{"formula": "Fm-3m Ir2P(100)/F-43m HfPdSn(110)", "xc": "ML-r2SCAN+rVV10", "remark": "this method failed a lab check", "work of separation [J/m²]": 4.64}
{"formula": "Rb2BaTi2O6", "sg": "#139", "xc": "ML-DFT-r2SCAN", "estimated band gap [eV]": 2.15}